Predictions of a model fitted to DFT for known or invented materials:

1. Sc2BaSi9 [R-3m]: ML-r2SCAN meta-GGA average interband dielectric loss factor ε″ over the 800–2500 nm band 35.8
2. Ir2Rh5Mn [I4/mmm]: ML-r2SCAN meta-GGA average interband dielectric loss factor ε″ over the 800–2500 nm band 93.4
3. Zr7YSiC4S3 [P3m1]: ML-r2SCAN meta-GGA average interband dielectric loss factor ε″ over the 800–2500 nm band 29.3
4. AgHf2Ti [P4/mmm]: ML-r2SCAN meta-GGA average interband dielectric loss factor ε″ over the 800–2500 nm band 43.4
5. Mn6Si3Ni6Ir2Rh [R-3]: ML-r2SCAN meta-GGA average interband dielectric loss factor ε″ over the 800–2500 nm band 33.4
6. Sn4Ag3ScLa2 [P-4m2]: ML-r2SCAN meta-GGA average interband dielectric loss factor ε″ over the 800–2500 nm band 27.4
7. Zr3Ho9S2O4 [Immm]: ML-r2SCAN meta-GGA average interband dielectric loss factor ε″ over the 800–2500 nm band 27.2
8. Sn4Mg4Ba3 [Immm]: ML-r2SCAN meta-GGA average interband dielectric loss factor ε″ over the 800–2500 nm band 6.7
9. ordered Mg2.5Zn0.5Co2 [I4/m]: ML-r2SCAN meta-GGA average interband dielectric loss factor ε″ over the 800–2500 nm band 37.6
10. AgCu6Ca11P9 [Cmcm]: ML-r2SCAN meta-GGA average interband dielectric loss factor ε″ over the 800–2500 nm band 3.9
11. Sn4Au7La3 [P321]: ML-r2SCAN meta-GGA average interband dielectric loss factor ε″ over the 800–2500 nm band 42.3
12. La2Rh3NiSn4 [P-4m2]: ML-r2SCAN meta-GGA average interband dielectric loss factor ε″ over the 800–2500 nm band 32.9
13. W6Ru2Cr7Sc [R-3m]: ML-r2SCAN meta-GGA average interband dielectric loss factor ε″ over the 800–2500 nm band 61.3
14. Mg2ZnY6 [Immm]: ML-r2SCAN meta-GGA average interband dielectric loss factor ε″ over the 800–2500 nm band 38.6
15. Cu4ZnY [P-6m2]: ML-r2SCAN meta-GGA average interband dielectric loss factor ε″ over the 800–2500 nm band 39.3
16. AgTeO [Cmcm]: ML-r2SCAN+rVV10 average interband dielectric loss factor ε″ over the 800–2500 nm band 7.0